# Values estimated by a neural network for known or invented materials

## Pbam PbZrO3(001) on Fm-3m Co2FeAl(110)
ML-r²SCAN+rVV10 results
remark: this method failed a lab check
work of interfacial separation: 1.72 J/m²

## PdCoO2(01-12) on a Ga2Se3(010) substrate, lattice match 2
ML-r²SCAN+rVV10 results
remark: this method failed a lab check
work of interfacial separation: 0.78 J/m²

## PtTe(0001) on an orthorhombic SrZrO3(010) substrate
ML-r²SCAN+rVV10 results
remark: this method failed a lab check
work of interfacial separation: 0.50 J/m²

## Fm-3m PaN(111) on P63/mmc BN(0001)
ML-r²SCAN+rVV10 results
remark: this method failed a lab check
work of interfacial separation: 0.63 J/m²

## LaCuOSe(101) on a SiC(100) [F-43m] substrate
ML-r²SCAN+rVV10 results
remark: this method failed a lab check
work of interfacial separation: 2.41 J/m²

## FePt(101) on a Ba2ZnBi2(010) substrate
ML-r²SCAN+rVV10 results
remark: this method failed a lab check
work of interfacial separation: 1.48 J/m²

## RuO2(101) on a RbH(100) substrate
ML-r²SCAN+rVV10 results
remark: this method failed a lab check
work of interfacial separation: 0.85 J/m²

## Pnma TaVO5(101) on P4/nmm BaHfN2(001)
ML-r²SCAN+rVV10 results
remark: this method failed a lab check
work of interfacial separation: 1.15 J/m²

## I4/mmm CaO2(001) on R-3 Y6WO12(01-12), fit 2
ML-r²SCAN+rVV10 results
remark: this method failed a lab check
work of interfacial separation: 1.00 J/m²

## SrRuO3(010) on a ZrRu(100) substrate
ML-r²SCAN+rVV10 results
remark: this method failed a lab check
work of interfacial separation: 5.56 J/m²

## Pnma Ni2Si(100) on P42/nmc HfO2(100), fit 3
ML-r²SCAN+rVV10 results
remark: this method failed a lab check
work of interfacial separation: 1.94 J/m²

## NbRu(101) on a TbNiSb(110) substrate
ML-r²SCAN+rVV10 results
remark: this method failed a lab check
work of interfacial separation: 3.06 J/m²

## Cu2MgSiSe4(110) on a Pt5Se4(001) substrate
ML-r²SCAN+rVV10 results
remark: this method failed a lab check
work of interfacial separation: 0.60 J/m²

## OsAl2(110) on a hexagonal MoTe2(0001) substrate
ML-r²SCAN+rVV10 results
remark: this method failed a lab check
work of interfacial separation: 0.86 J/m²

## Co2MnSi(111) on a Cu2O(110) substrate
ML-r²SCAN+rVV10 results
remark: this method failed a lab check
work of interfacial separation: 3.28 J/m²

## TiO2(110) [P42/mnm] on a Ge2As2Te5(0001) substrate
ML-r²SCAN+rVV10 results
remark: this method failed a lab check
work of interfacial separation: 0.29 J/m²